Machine-learning estimates, not calculations

* tetragonal dicobalt boride (211)/bcc molybdenum(100): ML-r2SCAN+rVV10 work of separation 5.3 J/m²
* PtCoO2(11−20) (delafossite structure)/titanium(0001) interface: ML-r2SCAN+rVV10 (remark: this method has passed no lab check, and failed one on pairs that react) work of separation 5.2 J/m²
* hexagonal lead iodide (0001) [4H polytype]/rhombohedral strontium nitride iodide (0001): ML-r2SCAN+rVV10 work of separation 0.1 J/m²
* orthorhombic YGe3(010)/hexagonal zinc sulfide (10-10) [4H polytype]: ML-r2SCAN+rVV10 (remark: this method failed a lab check: work of separation) work of separation 1.6 J/m²
* D03 LaMg3(111)/rocksaline MgMoN2(0001): ML-r2SCAN+rVV10 (remark: this method failed a lab check: work of separation) work of separation 2.4 J/m²
* cubic Laves phase HfMo2(100)/L12 NbIr3(100): ML-r2SCAN+rVV10 work of separation 6 J/m²
* Fd-3m SrPd2(111) on R-3m PdCoO2(01-12): ML-r2SCAN+rVV10 work of separation 1.9 J/m²
* Fd-3m Ti2C(100) on P4/mmm TaRu(110): ML-r2SCAN+rVV10 work of separation 4 J/m²